| compound | space group | system | theory | remark | result |
|---|---|---|---|---|---|
| Sc9V2Si4Ge11 | P3m1 | - | ML-r2SCAN | - | predicted bandgap 0.0 eV |
| Al0.71Zn0.29Ox glass | - | - | ML-r2SCAN with HSE06's shift | a learned potential made the glass; this method failed a lab check | predicted Tauc gap energy ET 4.2 eV |
| YbTh2Si6 (116) surface | I41/amd | - | ML-r2SCAN | - | work function 3.8 eV |
| C15H21NO3 (10-1) surface | P21 | from the bulk band edges | ML-r2SCAN | - | valence band maximum below the vacuum level 5.4 eV |
| Ni5Pt4 (211) surface | I4/mmm | - | ML-r2SCAN | - | E_surf 2.1 J/m^2 |
| Nb4Co3 (110) surface | Fdd2 | - | an ML model of the study of adsorption in HSE06 (starting from r2SCAN's structures) | - | OH adsorption energy (HSE06) -1.9 eV |
| Pb4ZrSb3O13 | R3m | - | ML-r2SCAN | - | compression modulus 139 GPa |
| Cu5S4Te5 (0001) surface | R3m | - | ML-r2SCAN | - | F adsorption energy (r2SCAN) 0.3 eV |
| La2MgAg4Sn3 | P-4m2 | - | ML-r2SCAN | - | intraband plasma frequency 3.7 eV |
| Mn3Ni5Ge4 | P-3m1 | - | ML-r2SCAN | - | compression modulus 142 GPa |
| Mg4Se3S (230) surface | Pmn21 | - | ML-r2SCAN | - | E_surf 0.5 J/m^2 |
| Pt with Br in solid solution (600 K) | - | - | ML-r2SCAN | - | free energy change per solute atom on segregation from the bulk to grain boundaries -1.0 eV |